Calculated results with some random noise added

* monoclinic HfO2 (P21/c), pair made of a Cu interstitial and Ba substituting for Hf: approximate hybrid DFT (HSE06) transition level above valence band (+2/+1) 0.61 eV